Surrogate-model predictions

Within surrogate r2SCAN+rVV10, Fm-3m YSb(100) on Pm-3m YPt3(110) is found to have a work of separation of 2.8 J/m².

tetragonal GeO2(110) grown on antifluorite Na2Te(110) was studied in surrogate r2SCAN+rVV10, where its work of separation equals 0.76 J/m².

the CoAl(110)/B2O3(01−11) interface was studied in surrogate r2SCAN+rVV10 (remark: this method failed a lab check: a work of adhesion's change between two substrates), where its work of separation equals 0.42 J/m².

cubic Si(100) grown on rhombohedral Ca2PI(10-14) was studied in surrogate r2SCAN+rVV10, where its work of separation equals 1.09 J/m².

the Sr(001)/SnO2(101) interface was studied in surrogate r2SCAN+rVV10 (remark: this method failed a lab check: a work of adhesion's change between two substrates), where its work of separation equals 2.96 J/m².

Ir(001) on TeO2(101) (paratellurite structure) was studied in surrogate r2SCAN+rVV10 (remark: this method failed a lab check: a work of adhesion's change between two substrates), where its work of separation equals 1.49 J/m².

Within surrogate r2SCAN+rVV10, cubic ScAl3(111) grown on antifluorite Ir2P(111) is found to have a work of separation of 3.72 J/m².

Within surrogate r2SCAN+rVV10, body-centered tetragonal In(110) grown on orthorhombic ZrTe5(010) is found to have a work of separation of 0.45 J/m².

bcc Ta(110) grown on rhombohedral Bi2Te2Se(0001) was studied in surrogate r2SCAN+rVV10 (remark: this method failed a lab check: work of separation), where its work of separation equals 2.4 J/m².

fcc Ag(100) grown on trigonal Co2AlSi2(0001) was studied in surrogate r2SCAN+rVV10, where its work of separation equals 2.09 J/m².

Within surrogate r2SCAN+rVV10, the In(101)/Ga-ended Ti2GaC(0001) interface (remark: this method has passed no lab check, and failed one on pairs that react) is found to have a work of separation of 1.49 J/m².

Within surrogate r2SCAN+rVV10, monoclinic In6S7(100) grown on rhombohedral Ca2AsI(0001) is found to have a work of separation of 0.26 J/m².

Within surrogate r2SCAN+rVV10, Pmmn CuTe(001) on Pnma MoGe2(001) is found to have a work of separation of 1.08 J/m².

C49 ZrSi2(021) grown on cubic HfC(100) was studied in surrogate r2SCAN+rVV10, where its work of separation equals 2.16 J/m².

Within surrogate r2SCAN+rVV10, tetragonal Hf3Si2(100) grown on wurtzite-derived Mg2PN3(100) (remark: this method failed a lab check: work of separation) is found to have a work of separation of 1.8 J/m².

Pt(001) on LaB6(111) (calcium hexaboride structure) was studied in surrogate r2SCAN+rVV10 (remark: this method has passed no lab check, and failed one on pairs that react), where its work of separation equals 3.24 J/m².

cubic Rb2Te(111) grown on trigonal MgCl2(0001) was studied in surrogate r2SCAN+rVV10, where its work of separation equals 0.17 J/m².

Within surrogate r2SCAN+rVV10, orthorhombic SrNbO3(101) grown on tetragonal Sn(110) is found to have a work of separation of 1.34 J/m².

Within surrogate r2SCAN+rVV10, tetragonal NbAs(001) grown on tetragonal BaS3(100) (remark: this method failed a lab check: work of separation) is found to have a work of separation of 3.14 J/m².

Within surrogate r2SCAN+rVV10, orthorhombic ZrGe2(010) grown on rock-salt TbAs(100) is found to have a work of separation of 1.66 J/m².

Within surrogate r2SCAN+rVV10, cubic Ta3Al2C(100) grown on cubic SnTe(100) (remark: this method failed a lab check: work of separation) is found to have a work of separation of 1.94 J/m².

Within surrogate r2SCAN+rVV10, orthorhombic V3B4(001) grown on monoclinic TiO(20-1) is found to have a work of separation of 5.55 J/m².

rhombohedral PdCoO2(0001) grown on CsCl-type NdHg(100) was studied in surrogate r2SCAN+rVV10, where its work of separation equals 5.14 J/m².

Cmcm Zr3AlN(001) on I4/mmm Bi2O2Se(101) was studied in surrogate r2SCAN+rVV10 (remark: this method failed a lab check: work of separation), where its work of separation equals 2.48 J/m².